Surrogate-model predictions

Q: What does ML-estimated HSE06 give for a single Cu interstitial immediately neighbouring substitutional La on the Hf site in ferroelectric orthorhombic HfO2?
A: The binding energy (positive if they attract) (between neutral defects) is 4.8 eV.